compound  symmetry  system  functional  result
In₅TlS₇  P2₁/m, no. 11  at 300 K  ML-r²SCAN  lattice thermal conductivity κ_l in the absence of isotopic disorder 0.79 W/(m·K)
BiGaCa₂O  P2₁/m, no. 11  at 300 K  ML-r2SCAN+rVV10  lattice thermal conductivity κ_l in the absence of isotopic disorder 2.41 W/(m·K)
HoAgO₂  R-3c, no. 167  at 300 K  ML-r²SCAN  lattice thermal conductivity κ_l in the absence of isotopic disorder 11.8 W/(m·K)
SnRbCsSeS₂  C2/m, no. 12  at 300 K  ML-r2SCAN+rVV10  lattice thermal conductivity κ_l in the absence of isotopic disorder 0.45 W/(m·K)
MgLi₂GeS₄  Pna2₁, no. 33  -  ML-r²SCAN  Tr(κ_L)/3 of the isotopically pure material at 300 K (BTE, r2SCAN functional) 6.7 W/(m·K)
TiTe2O8  C2/m  -  ML-r2SCAN+rVV10  Tr(κ_L)/3 of the isotopically pure material at 300 K (BTE, r2SCAN functional) 12.5 W/(m·K)
In₂TeSeS  R3m, no. 160  temperature: 300  ML-r2SCAN+rVV10  Tr(κ_L)/3 of the isotopically pure material at 300 K (BTE, r2SCAN functional) 2.25 W/(m·K)
NiBa₂TeO₆  Fm-3m, no. 225  at 300 K  ML-r2SCAN+U  lattice thermal conductivity κ_l in the absence of isotopic disorder 6.2 W/(m·K)